Output of a DFT surrogate for known or invented materials (not first-principles results).

When cubic MnFe3 [Pm-3m, no. 221] is calculated with ML-r2SCAN, quasi-harmonic to first order, the mean linear thermal expansion coefficient at 300 K from r2SCAN is 13.3 ×10⁻⁶ K⁻¹. We ran ML-r2SCAN, quasi-harmonic to first order on tetragonal U4Co4AlGe [P-4, no. 81] and found that its mean linear thermal expansion coefficient at 300 K from r2SCAN is 10.0 ×10⁻⁶ K⁻¹. When tetragonal Mg5ZnCr12Sb3As9 [I-4, no. 82] is calculated with ML-DFT (r2SCAN), the orientation-averaged linear expansion coefficient α(300 K) is 12.4 ×10⁻⁶ K⁻¹. When tetragonal Sc2ZrC4 [P4/mmm, no. 123] is calculated with ML-r2SCAN, quasi-harmonic to first order, the mean linear thermal expansion coefficient at 300 K from r2SCAN is 7.4 ×10⁻⁶ K⁻¹. We ran ML-r2SCAN, quasi-harmonic to first order on Na2Mn2Al4Re [Pnma] and found that its mean linear thermal expansion coefficient at 300 K from r2SCAN is 18.1 ×10⁻⁶ K⁻¹. We ran ML-r2SCAN, quasi-harmonic to first order on YThSi2 [Pmma] and found that its mean linear thermal expansion coefficient at 300 K from r2SCAN is 9.4 ×10⁻⁶ K⁻¹. When benitoite (BaTiSi3O9) is calculated with ML-r2SCAN, quasi-harmonic to first order, the mean linear thermal expansion coefficient at 300 K from r2SCAN is 2.9 ×10⁻⁶ K⁻¹. When monoclinic FrK5F6 [C2/m, no. 12] is calculated with ML-DFT (r2SCAN), the orientation-averaged linear expansion coefficient α(300 K) is 29.9 ×10⁻⁶ K⁻¹. We ran ML-DFT (r2SCAN) on BiAl2O4 [P-1] and found that its orientation-averaged linear expansion coefficient α(300 K) is 6.3 ×10⁻⁶ K⁻¹. We ran ML-r2SCAN, quasi-harmonic to first order on rhombohedral Y3Zr3Nb8N16 [R-3, no. 148] and found that its mean linear thermal expansion coefficient at 300 K from r2SCAN is 7.0 ×10⁻⁶ K⁻¹. When rhombohedral MgGa10O16 [R3m, no. 160] is calculated with ML-DFT (r2SCAN), the orientation-averaged linear expansion coefficient α(300 K) is 5.9 ×10⁻⁶ K⁻¹. We ran ML-r2SCAN, quasi-harmonic to first order on hexagonal Mn2BBr [P-6m2, no. 187] and found that its mean linear thermal expansion coefficient at 300 K from r2SCAN is 18.2 ×10⁻⁶ K⁻¹.